Estimates for ideal, clean interfaces

* Pm-3m LaPb3(111) on P4/mbm YB4(100): estimated r²SCAN+rVV10 work of separation 1.7 J m-2
* hexagonal MoSe2(0001)/cubic Ba2MgWO6(111) interface: estimated r²SCAN+rVV10 work of separation 0.4 J m-2
* hexagonal PtSn(10-11)/orthorhombic SrGd2O4(100) interface: estimated r²SCAN+rVV10 (remark: this method failed a lab check: work of separation) work of separation 1.1 J m-2
* cubic Ir(100)/orthorhombic IrSi(010) interface: estimated r²SCAN+rVV10 work of separation 4.8 J m-2
* 413 MAX phase AlTi4N3(0001)/tetragonal NbP(001) interface: estimated r²SCAN+rVV10 work of separation 4.5 J m-2
* cubic Ir(100)/orthorhombic SrRuO3(100) interface: estimated r²SCAN+rVV10 work of separation 2.7 J m-2
* Fd-3m LiZn(100) on Fd-3m ZnRh2O4(100): estimated r²SCAN+rVV10 (remark: this method failed a lab check: work of separation) work of separation 3.6 J m-2
* Cmcm CaPtO3(010) on R-3m BaTiF6(01-12): estimated r²SCAN+rVV10 work of separation 1.3 J m-2
* Ag(111) on TiSi2(010) (C54 structure): estimated r²SCAN+rVV10 (remark: this method has passed no lab check, and failed one on pairs that react) work of separation 2.1 J m-2
* trigonal Sc2C(01-11)/orthorhombic TcP3(100) interface: estimated r²SCAN+rVV10 (remark: this method failed a lab check: work of separation) work of separation 2.4 J m-2
* P21/c LaTaO4(001) on Pnnm OsSb2(110): estimated r²SCAN+rVV10 work of separation 0.6 J m-2
* Pnnm FeP2(101) on Fd-3m Si(100): estimated r²SCAN+rVV10 work of separation 2.4 J m-2
* NaF(110) with a Na(110) overlayer: estimated r²SCAN+rVV10 (remark: this method failed a lab check: a work of adhesion's change between two substrates) work of separation 0.4 J m-2
* hexagonal BaNiO3(10-10)/orthorhombic SiS2(100) interface: estimated r²SCAN+rVV10 work of separation 0.2 J m-2
* cubic LaSb(100)/cubic InSb(100) interface: estimated r²SCAN+rVV10 (remark: this method failed a lab check: work of separation) work of separation 1 J m-2
* CsCl-type YbPd(110)/monoclinic SrGa4O7(001) interface: estimated r²SCAN+rVV10 (remark: this method failed a lab check: work of separation) work of separation 2.3 J m-2
* Pmc21 ScAlN2(100) [wurtzite (11-20)] on I4/mcm Ba3SiO5(110): estimated r²SCAN+rVV10 work of separation 2 J m-2
* P-6m2 LiPd(0001) on Im-3m K(111): estimated r²SCAN+rVV10 work of separation 1.4 J m-2
* Ba(110) on ZrSi(111) (FeB structure): estimated r²SCAN+rVV10 (remark: this method has passed no lab check, and failed one on pairs that react) work of separation 1.5 J m-2
* anti-ThCr2Si2-type Gd2BiO2(103)/cubic YMg(110) interface: estimated r²SCAN+rVV10 work of separation 1.8 J m-2
* tetragonal Pd4S(001)/orthorhombic GeS(001) interface: estimated r²SCAN+rVV10 (remark: this method failed a lab check: work of separation) work of separation 1.9 J m-2
* tetragonal NbAs(001)/orthorhombic Nb3B4(001) interface: estimated r²SCAN+rVV10 work of separation 4.2 J m-2
* orthorhombic Ta5B6(010)/δ-Ni2Si(100) interface: estimated r²SCAN+rVV10 work of separation 5.2 J m-2
* body-centered tetragonal In(110)/orthorhombic BaBr2(100) interface: estimated r²SCAN+rVV10 (remark: this method failed a lab check: work of separation) work of separation 0.3 J m-2